Surrogate-model predictions

{"formula": "HfO2", "sg": "Pca21, No. 29", "case": "Cu–Y complex (Cu_i–Y_Hf)", "xc": "ML-predicted hybrid DFT (HSE06)", "remark": "shallow levels aren't counted", "transition level above valence band (+1/0) [eV]": 2.48}
{"formula": "monoclinic ZrO2", "case": "Te–Hf complex (Te_O–Hf_Zr)", "xc": "estimated hybrid DFT (HSE06)", "remark": "shallow levels aren't counted", "transition level above valence band (+4/+2) [eV]": 1.17}
{"formula": "cubic diamond (C)", "case": "Co–C complex (Co_i–C_i)", "xc": "estimated hybrid DFT (HSE06)", "remark": "shallow levels aren't counted", "transition level above valence band (+1/0) [eV]": 2.39}
{"formula": "GaN", "case": "O–Fe complex (O_i–Fe_Ga)", "xc": "ML-estimated hybrid DFT (HSE06)", "remark": "shallow levels aren't counted", "transition level above valence band (0/-2) [eV]": 2.51}
{"formula": "AlN", "case": "Mn–C complex (Mn_Al–C_N)", "xc": "ML-hybrid DFT (HSE06)", "remark": "shallow levels aren't counted", "transition level above valence band (+5/+1) [eV]": 0.09}
{"formula": "2H-WSe2", "case": "Mg–Cl complex (Mg_W–Cl_Se)", "xc": "ML-estimated hybrid DFT (HSE06)", "remark": "shallow levels aren't counted", "transition level above valence band (-1/-2) [eV]": 0.75}
{"formula": "GaSb", "case": "vanadium at an interstitial site neighboring Ga-site Nb", "xc": "estimated hybrid DFT (HSE06)", "remark": "shallow levels aren't counted", "transition level above valence band (+1/0) [eV]": 0.59}
{"formula": "β-Ga2O3", "sg": "C2/m", "case": "Hf on Ga's site next to Mo on Ga's site", "xc": "estimated hybrid DFT (HSE06)", "remark": "shallow levels aren't counted", "transition level above valence band (+2/+1) [eV]": 2.75}